Estimated by a model fitted to DFT

Calculations on Pm-3m Ba3SnO(100) covered by Pm-3m ZrIr3(110) with ML-r²SCAN+rVV10 yield a work of separation per unit area of 2.9 J/m^2.
Calculations on K(110) on rock salt-structured ZrN(001) with ML-r²SCAN+rVV10 (remark: this method has passed no lab check, and failed one on pairs that react) yield an interface separation energy of 0.5 J/m^2.
With ML-r²SCAN+rVV10, we obtain for Pna2_1 ZnCl2(010) covered by Cmcm Zr3AlN(021) (remark: this method failed a lab check: work of separation) a work of separation per unit area of 2 J/m^2.
With ML-r²SCAN+rVV10, we obtain for Pd(001) on MgCO3(10−14) (calcite structure) (remark: this method failed a lab check: a work of adhesion's change between two substrates) an interface separation energy of 0.7 J/m^2.
Calculations on Pm-3m LaPb3(111) covered by P6_3/mmc Zr3Al3C5(0001) with ML-r²SCAN+rVV10 yield a work of separation per unit area of 1.6 J/m^2.
Calculations on R-3m NiBr2(0001) covered by R3m Sb2TeSe2(0001) with ML-r²SCAN+rVV10 yield a work of separation per unit area of 0.2 J/m^2.
With ML-r²SCAN+rVV10, we obtain for R-3m B13C2(0001) covered by Pnnm CuSe2(010) a work of separation per unit area of 2 J/m^2.
With ML-r²SCAN+rVV10, we obtain for I4/mmm ZrAl3(101) covered by P6_3/mmc Pt2B(0001) a work of separation per unit area of 4.6 J/m^2.